Surrogate-model predictions

| Formula | System | Functional | Remark | Transition level above valence band (+3/+2) [eV] |
|---|---|---|---|---|
| monoclinic HfO2 | Li–Cr complex (Li_i–Cr_i) | estimated HSE06 | shallow levels aren't counted | 2.65 |